Estimates, from a fitted model

# ML-estimated bandgap [electron-volts]; ML-estimated linear thermal expansion coefficient [10⁻⁶/K]
Mg₀.₆Ni₀.₄O: 3.91 11.4
Ba₂Ru₄NO₁₀: 0.55 11.0
CuSn₀.₈Pd₀.₂O₂: 1.81 7.4
V₂CO₆: 1.32 14.3
Ba6Nd2Ge4O17 (P63/mmc): 4.93 10.3
K₃NaS₁₀Sn₅: 2.01 21.6
Cs₂MgSn₃S₈: 2.61 18.1
Sr₃Te₄: 1.28 16.7
Zn0.89Mg0.11Ga2O4: 4.56 7.3
TeP₂H₁₆C₆O₀.₀₂Br₁.₉₈: 3.28 29.9
Zn₆O₅Cl₂: 3.65 8.6
NaZn₂FeBr₂O₃: 2.68 14.2
NiS2O7: 4.46 14.2
Cu₀.₈Zn₃.₂MgSi₂Se₆: 2.05 11.0
KBiP2O6: 3.72 16.2
Y₀.₉Sm₀.₁O₁.₄H₀.₂ (#225): 4.97 9.7
CuGeSe₂ (#122): 1.23 9.9
K3NaMnCl5.85F0.15: 5.16 30.5
In₀.₆₇Ga₀.₃₃As₀.₃P₀.₇: 1.49 5.9
K₂NbAgSe₄ (#70): 2.14 27.3
LiSn₂Pt₃BO₁₂: 2.19 7.5
YSb₀.₉₅In₀.₀₅Pt: 0.24 10.3
Al₇S₅F₁₁: 5.46 13.1
Ca3As4Cu3S16: 1.79 13.9